Rough figures, taken from calculations and perturbed at random

## bixbyite In2O3 (Ia-3), Ga replacing an In atom beside substitutional C on the O sublattice
approximate HSE06 results
remark: the host may rearrange around C_O(+4)
fixed-charge binding energy (q = +4): 1.23 eV

## h-BN, H_i defect immediately neighbouring the V_N defect
approximate HSE06 results
defect-pair binding energy for v_N(0) + H_i(-1) → v_N–H_i(-1): 1.87 eV